These calculated values have been blurred a little, so none is exact

approximate HSE06 gives Sn on the Hf sublattice in the first coordination shell of the Ba_Hf substitutional defect in monoclinic HfO2 (P21/c) (remark: the host may rearrange around Ba_Hf–Sn_Hf(+1); a lower state of Ba_Hf–Sn_Hf(+1) may be missing; the host may rearrange around Ba_Hf(+1); a lower state of Ba_Hf(+1) may be missing) a reaction energy gain for Ba_Hf(+1) + Sn_Hf(0) → Ba_Hf–Sn_Hf(+1) of 0.25 eV.

approximate HSE06 gives B on Ge's site next to P on Ge's site in diamond-cubic Ge a binding energy associated with B_Ge(-1) + P_Ge(+1) → B_Ge–P_Ge(0) of 0.1 eV.